Approximate values from a learned model for possibly hypothetical materials (not simulated directly).

With ML-r²SCAN shifted to the HSE06 gap, we obtain for RaCaNi2H6F6 in P-1 an ideal solar cell efficiency for a 0.5 μm thick absorber with direct absorption only of 0.0 %.

Calculations on ordered Hg0.2Cd0.8Te in No. 160 with ML-r²SCAN+rVV10 shifted to the HSE06 gap yield an ideal solar cell efficiency for a 0.5 μm thick absorber with direct absorption only of 30.0 %.

With ML-r²SCAN+rVV10 shifted to the HSE06 gap, we obtain for K6YLuI2Br2O5 in No. 1 an ideal solar cell efficiency for a 0.5 μm thick absorber with direct absorption only of 0.4 %.

Calculations on MgTi4(AsO4)6 in R-3 with ML-r²SCAN shifted to the HSE06 gap yield an ideal solar cell efficiency for a 0.5 μm thick absorber with direct absorption only of 0.1 %.

Calculations on Li6Gd2UN6 in P-31m with ML-r²SCAN shifted to the HSE06 gap yield an ideal solar cell efficiency for a 0.5 μm thick absorber with direct absorption only of 6.1 %.

Calculations on hafnium nitride bromide in No. 129 with ML-r²SCAN shifted to the HSE06 gap yield an ideal solar cell efficiency for a 0.5 μm thick absorber with direct absorption only of 0.4 %.

With ML-r²SCAN+rVV10 shifted to the HSE06 gap, we obtain for boron selenide in No. 14 an ideal solar cell efficiency for a 0.5 μm thick absorber with direct absorption only of 5.3 %.

With ML-r²SCAN shifted to the HSE06 gap, we obtain for AlTl4In2F15 in No. 2 an ideal solar cell efficiency for a 0.5 μm thick absorber with direct absorption only of 0.1 %.

Calculations on C11H12NiMoIn2O9P2 in No. 2 with ML-r²SCAN+rVV10 shifted to the HSE06 gap yield an ideal solar cell efficiency for a 0.5 μm thick absorber with direct absorption only of 3.0 %.

With ML-r²SCAN+U shifted to the HSE06 gap, we obtain for LiSr2NiO6 in No. 8 an ideal solar cell efficiency for a 0.5 μm thick absorber with direct absorption only of 23.0 %.

Calculations on C16H20CuN14 in No. 2 with ML-r²SCAN+rVV10 shifted to the HSE06 gap yield an ideal solar cell efficiency for a 0.5 μm thick absorber with direct absorption only of 0.3 %.

Calculations on CH3O7PrS in No. 78 with ML-r²SCAN shifted to the HSE06 gap+SOC yield an ideal solar cell efficiency for a 0.5 μm thick absorber with direct absorption only of 0.0 %.

Calculations on Cs2SrSnO4 in I-4 with ML-r²SCAN shifted to the HSE06 gap yield an ideal solar cell efficiency for a 0.5 μm thick absorber with direct absorption only of 0.0 %.

Calculations on La2MnZnP2O2 in No. 115 with ML-r²SCAN shifted to the HSE06 gap yield an ideal solar cell efficiency for a 0.5 μm thick absorber with direct absorption only of 19.2 %.

With ML-r²SCAN+rVV10 shifted to the HSE06 gap, we obtain for C12H4Br4O2 in No. 14 an ideal solar cell efficiency for a 0.5 μm thick absorber with direct absorption only of 2.5 %.

Calculations on TlGaSi3O8 in No. 2 with ML-r²SCAN shifted to the HSE06 gap yield an ideal solar cell efficiency for a 0.5 μm thick absorber with direct absorption only of 0.0 %.

With ML-r²SCAN shifted to the HSE06 gap, we obtain for Ag2CaTiO4 in No. 1 an ideal solar cell efficiency for a 0.5 μm thick absorber with direct absorption only of 2.0 %.

Calculations on MnCd5Br6F6 in No. 9 with ML-r²SCAN+U+rVV10 shifted to the HSE06 gap yield an ideal solar cell efficiency for a 0.5 μm thick absorber with direct absorption only of 0.7 %.

Calculations on BaMg2S3 in No. 163 with ML-r²SCAN+rVV10 shifted to the HSE06 gap yield an ideal solar cell efficiency for a 0.5 μm thick absorber with direct absorption only of 0.8 %.

Calculations on HBiNb2O7 in Pmc21 with ML-r²SCAN shifted to the HSE06 gap yield an ideal solar cell efficiency for a 0.5 μm thick absorber with direct absorption only of 0.0 %.

With ML-r²SCAN+rVV10 shifted to the HSE06 gap, we obtain for NbSeSCl2 in Cm an ideal solar cell efficiency for a 0.5 μm thick absorber with direct absorption only of 11.1 %.

Calculations on K5Pb3As3 in No. 62 with ML-r²SCAN shifted to the HSE06 gap yield an ideal solar cell efficiency for a 0.5 μm thick absorber with direct absorption only of 28.6 %.

With ML-r²SCAN shifted to the HSE06 gap, we obtain for Mg2(PO4)Cl in No. 33 an ideal solar cell efficiency for a 0.5 μm thick absorber with direct absorption only of 0.0 %.

Calculations on KRbSr3O4 in No. 166 with ML-r²SCAN+rVV10 shifted to the HSE06 gap yield an ideal solar cell efficiency for a 0.5 μm thick absorber with direct absorption only of 0.0 %.